Q: What does ML-r2SCAN+U give for Mg₂CrWO₆ [P1, no. 1] (remark: without LO-TO splitting)?
A: The highest zone-center phonon is 785 cm⁻¹.